{"compound": "YLa4TeAs4", "space_group": "No. 71", "method": "ML-r²SCAN", "bulk modulus [GPa]": 70}
{"compound": "TlNaSe", "space_group": "No. 62", "method": "ML-HSE06", "estimated band gap [eV]": 1.48}
{"compound": "Cmcm HfSi2 (010)/F-43m CdSe (110) interface", "method": "ML-r2SCAN+rVV10 with HSE06 band edges", "remark": "this method failed a lab check", "electron barrier [eV]": -0.17}
{"compound": "amorphous Ti40Al36Te24 oxide", "method": "ML-r²SCAN", "remark": "a learned potential made the glass", "static dielectric constant": 17.2}
{"compound": "Cu6SrAs4", "space_group": "No. 187", "method": "ML-r²SCAN", "estimated band gap [eV]": 0.00}
{"compound": "double perovskite NbInSr2O6", "space_group": "No. 14", "system": "Mo incorporated on the Nb sublattice", "method": "ML-HSE06", "remark": "further charges may be stable", "transition level above valence band (+1/0) [eV]": 3.51}
{"compound": "TaTiCrO6", "space_group": "No. 102", "system": "(110)-oriented surface", "method": "ML-r2SCAN+U", "surface energy [J/m²]": 1.12}
{"compound": "Pb (111) bonded to B2O3 (01−11) (trigonal boria structure)", "method": "ML-r2SCAN+rVV10", "remark": "this method failed a lab check", "work of separation [J/m²]": 0.22}